Estimates for ideal, clean interfaces

InF3 (10-14) covered by ZrSi2 (001) was studied in ML-predicted r2SCAN+rVV10 (remark: this method failed a lab check: work of separation), where its work per unit area to separate the interface into two free surfaces equals 1.6 J/m². Within ML-predicted r2SCAN+rVV10, Er (0001) covered by TbTe (100) is found to have a work per unit area to separate the interface into two free surfaces of 1.7 J/m². Within ML-predicted r2SCAN+rVV10, NbRuSb (100) covered by IrGe4 (10-11) (remark: this method failed a lab check: work of separation) is found to have a work per unit area to separate the interface into two free surfaces of 2.3 J/m². BiF3 (010) covered by IrGe (101) was studied in ML-predicted r2SCAN+rVV10 (remark: this method failed a lab check: work of separation), where its work per unit area to separate the interface into two free surfaces equals 0.4 J/m².